Wherever a method is named below, the value is a machine-learned estimate of what it would give, not a calculation or measurement. Some random noise has been added.

The entry for the C_i defect held at a vacancy decorated with three B on adjacent substitutional sites in diamond cubic Si (Fd-3m) (remark: all defects neutral) records the ML-HSE06 stepwise interstitial binding energy as 3.8 eV.
The entry for the beryllium–chromium complex (BeGe–CrGe) in zinc-blende Si₀.₅Ge₀.₅ (No. 216, ordered alloy structure) records the ML-HSE06 E_bind for neutral defects (isolated defects minus complex) as 0.1 eV.
For reference, the ML-HSE06 binding energy (energy cost of separating the pair) for neutral defects for Hf on Si's site next to interstitial Ag in diamond cubic Si (Fd-3m) is 2.25 eV.
The value we adopt for the ML-HSE06 interstitial-to-cluster binding energy of a dopant-vacancy complex of composition TeV in α-Ge after capturing a single Zr interstitial (remark: all defects neutral) is 2.6 eV.
ML-HSE06 interstitial detachment energy (cost of moving the added interstitial far from the cluster, all species neutral) for a single Na interstitial attached to a vacancy whose nearest neighbours include four Ga in diamond cubic Si: 1.9 eV.
